Machine-learning estimates, not calculations

[ML-predicted r2SCAN+rVV10] La(100) [Fm3̄m]/ZrGe(010) [Pnma] stack: work of separation W_sep = 2.25 J/m2